BaNaPdF6 (P1) by ML-r²SCAN => predicted energy band gap 1.3 eV